Rough figures, taken from calculations and perturbed at random

approximate HSE06 run on β-Si3N4, carbon at a nitrogen site paired with substitutional magnesium on the silicon sublattice (remark: C_N–Mg_Si can rearrange into a lower defect) finished: complex binding energy for total charge 0 = 0.95 eV
approximate HSE06 run on monoclinic HfO2, La on Hf's site next to S on O's site (remark: the host may rearrange around La_Hf–S_O(+3); a level of La_Hf–S_O may be missing) finished: pair binding energy (La_Hf(-1) + S_O(+4) → La_Hf–S_O(+3)) = 1.08 eV
approximate HSE06 run on HfZrO4 in Pc, lanthanum in place of one hafnium atom paired with a magnesium atom occupying a hafnium site, an ordered alloy (remark: the host may rearrange around Mg_Hf(0)) finished: fixed-charge binding energy for La_Hf(-1) + Mg_Hf(0) → La_Hf–Mg_Hf(-1) = 1.61 eV
approximate HSE06 run on monoclinic ZrO2, Nb atom occupying a Zr site beside C at an O site finished: defect-pair binding energy for C_O(+2) + Nb_Zr(+1) → C_O–Nb_Zr(+3) = 0.52 eV
approximate HSE06 run on 4H-SiC, nearest-neighbor pair of an extra, interstitial fluorine atom and boron in place of one silicon atom (remark: B_Si–F_i can rearrange into a lower defect) finished: binding energy at E_F = the conduction band's bottom = -0.81 eV
approximate HSE06 run on zinc-blende GaAs, H atom at an interstitial site beside an As_Ga substitution finished: binding energy of the neutral pair = 1.68 eV
approximate HSE06 run on zinc-blende InP, complex of Se on the P sublattice and the In vacancy at nearest-neighbour separation (remark: Se_P–v_In(+1) can rearrange into a lower defect; Se_P–v_In can rearrange into a lower defect; v_In(0) can rearrange into a lower defect; the host may rearrange around v_In(0); v_In can rearrange into a lower defect) finished: binding energy (attraction positive) for Se_P(+1) + v_In(0) → Se_P–v_In(+1) = 0.63 eV
approximate HSE06 run on beta-Ga2O3 in C2/m, C substituting for O next to interstitial Ga finished: binding energy of the +1 complex = 3.46 eV
approximate HSE06 run on diamond-cubic Ge in Fd-3m, In_Ge substitutional defect next to the B_Ge substitutional defect finished: association energy for B_Ge(-1) + In_Ge(-1) → B_Ge–In_Ge(-2) = 0.07 eV
approximate HSE06 run on α-Al2O3 in R-3c, 1NN complex of Y on the Al sublattice with one Ge atom in place of a host Al atom finished: binding energy (positive if they attract) (Ge_Al(+1) + Y_Al(0) → Ge_Al–Y_Al(+1)) = -0.12 eV
approximate HSE06 run on wurtzite GaN in P63mc, C_N-F_i pair (remark: C_N–F_i can rearrange into a lower defect; F_i can rearrange into a lower defect) finished: energy lowering upon pairing, C_N(0) + F_i(0) → C_N–F_i(0) = 2.3 eV
approximate HSE06 run on α-quartz SiO2, substitutional Sn on the Si sublattice beside Mg in place of one Si atom (remark: the host may rearrange around Mg_Si–Sn_Si(+2); the host may rearrange around Mg_Si(+1); a lower state of Mg_Si(+1) may be missing) finished: pair binding energy for a Fermi level at the valence band's top = 0.92 eV
approximate HSE06 run on silicon, C_Si-N_Si complex finished: binding energy for C_Si(0) + N_Si(0) → C_Si–N_Si(0) = 1.18 eV